Estimates for ideal, clean interfaces

orthorhombic V3B4(112) grown on cubic Fe(110) / ML-predicted r2SCAN+rVV10 / work of separation: 4.7 J/m²
rhombohedral RbLaSe2(10-14) grown on tetragonal PdS(001) / ML-predicted r2SCAN+rVV10 / work of separation: 0.9 J/m²
hexagonal Zn(0001) grown on hexagonal SrPd5(11-21) / ML-predicted r2SCAN+rVV10 / work of separation: 2.9 J/m²
cubic ZrN(100) grown on tetragonal MgTa2O6(100) / ML-predicted r2SCAN+rVV10 (remark: this method failed a lab check: work of separation) / work of separation: 1.3 J/m²
CoAl(110) coating on CeO2(110) (fluorite structure) / ML-predicted r2SCAN+rVV10 (remark: this method failed a lab check: a work of adhesion's change between two substrates) / work of separation: 1.6 J/m²
Zr(0001) coating on LaOBr(001) (matlockite structure) / ML-predicted r2SCAN+rVV10 (remark: this method failed a lab check: a work of adhesion's change between two substrates) / work of separation: 0.8 J/m²
R3c Ag3AsS3(11-20) on F-43m InP(100) / ML-predicted r2SCAN+rVV10 / work of separation: 1.2 J/m²
rhombohedral YOF(0001) grown on cubic ThO2(111) / ML-predicted r2SCAN+rVV10 / work of separation: 1.6 J/m²
Fm-3m Ir2P(110) on R-3m Bi2Te3(0001) / ML-predicted r2SCAN+rVV10 (remark: this method failed a lab check: work of separation) / work of separation: 1.2 J/m²
tetragonal YSi2(103) grown on tetragonal MnGa(001) / ML-predicted r2SCAN+rVV10 / work of separation: 3.3 J/m²
orthorhombic Rh2O3(001) grown on cubic Gd2Ti2O7(110) / ML-predicted r2SCAN+rVV10 / work of separation: 1.5 J/m²
cubic Yb(110) grown on tetragonal CuAlTe2(110) / ML-predicted r2SCAN+rVV10 (remark: this method failed a lab check: work of separation) / work of separation: 1.6 J/m²
cubic Mo(100) grown on cubic GeTe(100) / ML-predicted r2SCAN+rVV10 (remark: this method failed a lab check: work of separation) / work of separation: 3.4 J/m²
hexagonal ThNi2(10-10) grown on hexagonal Re(0001) / ML-predicted r2SCAN+rVV10 / work of separation: 4.2 J/m²
cubic MgAu(100) grown on tetragonal Ba2ZrO4(001) / ML-predicted r2SCAN+rVV10 (remark: this method failed a lab check: work of separation) / work of separation: 1 J/m²
tetragonal NbAs(001) grown on cubic CaF2(111) / ML-predicted r2SCAN+rVV10 (remark: this method failed a lab check: work of separation) / work of separation: 1.1 J/m²